Estimates, from a fitted model

# ML-estimated electron effective mass [m₀]; ML-estimated bulk modulus B [GPa]; ML-estimated band-gap energy [eV]; ML-estimated atomic volume [Å³]; ML-estimated thermal conductivity [W/(m K)]
Mn5Si2.7Ti0.3O12 = 4.1, 137, 2.97, 10.90, 3.26
Ge2OTe (Pnma) = 0.29, 28.9, 0.97, 22.8, 1.77
KCaP = 0.32, 31.5, 1.69, 30.1, 2.80
Sc2BeSe4 = 0.43, 69, 1.48, 22.1, 2.53
Cd1.15In1.649Al0.051Sn0.15O4 = 0.22, 156, 3.15, 13.23, 4.57
Cd0.69Mn0.46In1.7Sn0.15O4 = 0.24, 156, 2.61, 13.12, 4.48
BiCl = 0.28, 20.1, 0.58, 30.7, 1.19
Sn0.9Ba0.1Te = 0.10, 38.1, 0.31, 32.7, 1.34
KMg0.9Cd0.1Sb (P4/nmm) = 0.26, 25.5, 0.97, 31.8, 2.48
K2ZnI4 = 0.40, 10.8, 4.28, 41.5, 0.59
AlZnInO4 (R-3m) = 0.30, 181, 3.94, 11.17, 10.7
Al2Sb2InAs = 0.12, 59, 1.36, 28.2, 4.91
Nd2CBr2 = 0.48, 36.4, 0.51, 26.6, 2.19
GdFeZn2O5 = 5.8, 145, 2.23, 11.80, 4.08
KSmTe2 = 0.49, 28.6, 2.19, 36.3, 1.81
Cd1.15Yb1.666Lu0.034Sn0.15O4 = 16, 140, 3.91, 13.47, 2.95
RbErZn3In6S14 = 0.26, 49.8, 2.50, 23.4, 1.58
RbMgSb = 0.24, 23.6, 1.00, 33.7, 3.01
TmMg2FeO5 = 10, 150, 2.18, 11.10, 5.1
Sn0.9956Te0.92Se0.08 = 0.09, 38.5, 0.22, 31.4, 1.98
Cs3Er2Cl9 = 1.5, 18.4, 6.88, 31.9, 0.75
SO = 1.7, 9.1, 3.51, 19.49, 4.33
Hg3N2 = 0.18, 59, 0.90, 18.41, 3.06
AlGa2As2P = 0.22, 78, 2.11, 21.8, 10.5